Properties predicted by machine learning for known or invented materials (not calculations).

According to ML-r2SCAN, the Ca₃ScInSiS₈(110) surface (Pc) has an E_surf of 0.55 J/m2. At the ML-r2SCAN level, HSi₂O₃F₃ (P3) shows a predicted band gap of 7.14 eV. According to ML-HSE06, the MgBe₂N₂(011̄4) surface (P3̄m1) (from the bulk band edges) has a valence band maximum below the vacuum level of 4.82 eV. At the ML-r2SCAN level, AuGe(CO₄)₂ (C2/m) shows a predicted band gap of 0.82 eV. At the ML-r2SCAN level, Ti₄Sc (C2/m) shows an elastic shear modulus of 43.1 GPa. At the ML-r2SCAN+rVV10 with HSE06 band edges level, single-layer WSSe (S side down) in contact with Al(110) (remark: this method failed a lab check) shows an electron Schottky barrier of 0.31 eV. At the ML-r2SCAN level, Sr₄Zn₃Ga₂I₁₂Br₆ (I4₁cd) shows a bulk modulus of 12.1 GPa. According to ML-r2SCAN, Fr₃Cd₂Cl₇ (Cmc2₁) has a formation energy from the elements of -1.86 eV/atom.